Pd6ZnMg (P4/mmm) | ML-r²SCAN | bare plasma frequency ω<sub>pl</sub>: 5.76 eV
Ni<sub>12</sub>Mg<sub>3</sub>Ge (P4/mmm, No. 123) | ML-r²SCAN | bare plasma frequency ω<sub>pl</sub>: 3.78 eV
W<sub>6</sub>CoTe<sub>2</sub> (P-62m, No. 189) | ML-r²SCAN | bare plasma frequency ω<sub>pl</sub>: 3.12 eV
Pt<sub>2</sub>In<sub>3</sub>Au<sub>7</sub> (P2/m, No. 10) | ML-r²SCAN | bare plasma frequency ω<sub>pl</sub>: 5.52 eV
Y<sub>2</sub>Rh<sub>2</sub>Sn (Immm, No. 71) | ML-r²SCAN | bare plasma frequency ω<sub>pl</sub>: 3.90 eV
La<sub>2</sub>AgSn (Fm-3m, No. 225) | ML-r²SCAN | bare plasma frequency ω<sub>pl</sub>: 2.81 eV
V<sub>2</sub>CrMoAs<sub>4</sub> (Pmc2<sub>1</sub>, No. 26) | ML-r²SCAN | bare plasma frequency ω<sub>pl</sub>: 1.47 eV
Cu<sub>5</sub>Si<sub>3</sub>Ge<sub>5</sub>Sb<sub>2</sub>P<sub>5</sub> (Cmc2<sub>1</sub>, No. 36) | ML-r²SCAN | bare plasma frequency ω<sub>pl</sub>: 1.23 eV
Ti<sub>3</sub>Pd<sub>2</sub> (P4/mmm, No. 123) | ML-r²SCAN | bare plasma frequency ω<sub>pl</sub>: 3.76 eV
Ca2In4SnGe3 (P-4m2) | ML-r²SCAN | bare plasma frequency ω<sub>pl</sub>: 4.67 eV
HfAl<sub>3</sub>Si (P4/nmm, No. 129) | ML-r²SCAN | bare plasma frequency ω<sub>pl</sub>: 5.07 eV
Co<sub>8</sub>RhPd<sub>3</sub> (P4/mmm, No. 123) | ML-r²SCAN | bare plasma frequency ω<sub>pl</sub>: 5.97 eV
Ti<sub>2</sub>FeAu<sub>6</sub> (Cm, No. 8) | ML-r²SCAN | bare plasma frequency ω<sub>pl</sub>: 2.84 eV
HfV4Fe5 (P4/mmm) | ML-r²SCAN | bare plasma frequency ω<sub>pl</sub>: 4.09 eV
ScTa<sub>2</sub>Zn<sub>3</sub>Ag<sub>6</sub>Sn<sub>8</sub>Au<sub>4</sub> (Pmm2, No. 25) | ML-r2SCAN, from the Fermi surface | ⟨ħω_p⟩: 3.32 eV
SrYGe<sub>3</sub> (Cmcm, No. 63) | ML-r²SCAN | bare plasma frequency ω<sub>pl</sub>: 3.27 eV
Pu<sub>2</sub>I<sub>5</sub> (P2<sub>1</sub>/m, No. 11) | ML-r2SCAN+rVV10 | bare plasma frequency ω<sub>pl</sub>: 0.40 eV
Y<sub>2</sub>AgZn<sub>6</sub> (Fm-3m, No. 225) | ML-r²SCAN | bare plasma frequency ω<sub>pl</sub>: 4.91 eV
BaCo2Bi2 (P21/m) | ML-r2SCAN+rVV10 | bare plasma frequency ω<sub>pl</sub>: 2.31 eV
TiNi<sub>6</sub>Al (Pca2<sub>1</sub>, No. 29) | ML-r²SCAN | bare plasma frequency ω<sub>pl</sub>: 2.68 eV
YbAu2P2 (I4/mmm) | ML-r²SCAN | bare plasma frequency ω<sub>pl</sub>: 3.40 eV
Hf<sub>3</sub>Mo<sub>2</sub>Au (P4/mmm, No. 123) | ML-r²SCAN | bare plasma frequency ω<sub>pl</sub>: 4.79 eV
Sr2YSnO6 (Fm-3m) | ML-r²SCAN | bare plasma frequency ω<sub>pl</sub>: 1.62 eV
Sc<sub>2</sub>Ga<sub>2</sub>FeCu<sub>2</sub>Tc (F-43m, No. 216) | ML-r²SCAN | bare plasma frequency ω<sub>pl</sub>: 2.84 eV